Predictions of a model fitted to DFT for possibly hypothetical materials (not calculations).

With ML-r2SCAN with HSE06 band edges, we obtain for Ni₂B on Si (111), with segregated H (remark: this method failed a lab check) an electron barrier of 0.56 eV. Calculations on TaSn₂ on InGaAs₂ (001) with ML-r2SCAN with HSE06 band edges (remark: this method failed a lab check) yield an electron barrier of 0.02 eV. With ML-r2SCAN with HSE06 band edges, we obtain for Re on F-terminated diamond (100) (remark: this method failed a lab check) an electron barrier of 1.47 eV. With ML-r2SCAN with HSE06 band edges, we obtain for Mg2La on AlGaSb2(001) (remark: this method failed a lab check) an electron barrier of 0.15 eV. Calculations on Mo2B on c-BN(001) with ML-r2SCAN with HSE06 band edges (remark: this method failed a lab check) yield an electron barrier of 3.15 eV. Calculations on Ti₅Sn₃ on H-terminated diamond (110) with ML-r2SCAN with HSE06 band edges (remark: this method failed a lab check) yield an electron barrier of 4.91 eV. With ML-r2SCAN with HSE06 band edges, we obtain for CuS2 on InAlAs2(110) (remark: this method failed a lab check) an electron barrier of 0.59 eV. Calculations on PdCu3 on GaSb(001) with ML-r2SCAN with HSE06 band edges (remark: this method failed a lab check) yield an electron barrier of 0.36 eV. With ML-r2SCAN with HSE06 band edges, we obtain for ScNi on α-Ga₂O₃ (112̄0) (remark: this method failed a lab check) an electron barrier of 0.22 eV. Calculations on SrSi on ZnO (101̄0) with ML-r2SCAN with HSE06 band edges (remark: this method failed a lab check) yield an electron barrier of -0.37 eV. With ML-r2SCAN with HSE06 band edges, we obtain for Hf₃Ge₂ on ZnSe (110) (remark: this method failed a lab check) an electron barrier of 0.63 eV. With ML-r2SCAN with HSE06 band edges, we obtain for Hf₂Cu on c-BN (110) (remark: this method failed a lab check) an electron barrier of 3.25 eV. Calculations on ZrGa2 on diamond(001) with ML-r2SCAN with HSE06 band edges (remark: this method failed a lab check) yield an electron barrier of 3.93 eV. With ML-r2SCAN with HSE06 band edges, we obtain for Ca₃Au on CdSe (0001) (remark: this method failed a lab check) an electron barrier of -0.58 eV. With ML-r2SCAN with HSE06 band edges, we obtain for Cu₂As on Si (111) (remark: this method failed a lab check) an electron barrier of 0.52 eV. Calculations on ScNi₂Ga on GaN (101̄0) with ML-r2SCAN with HSE06 band edges (remark: this method failed a lab check) yield an electron barrier of 0.81 eV.